Estimates, from a fitted model

ML-estimated band gap [eV]:
MnO1.4S0.6 is 3.60
Zn0.98Nd0.02O is 3.26
Na2Zn3Si2S8 is 3.72
Ce2Te3Se0.15O11.85 is 3.21
Ca3Mn3Pb7O19 is 1.43
In2Bi3Se6.58S0.42I is 1.22
Ba2HgSe3 is 1.97
GaCu0.2Ag0.8Se2 is 1.74